# Surrogate-model predictions for real and hypothetical materials

ML-r²SCAN shifted to the HSE06 gap with spin–orbit coupling run on sodium niobium chromium nitride NaNbCrN4 [P21] finished: linear absorption coefficient (direct transitions, 589 nm) = 2.7 per μm
ML-r²SCAN+rVV10 shifted to the HSE06 gap run on FrH2SeI [Pmma] finished: Abbe value = 23.5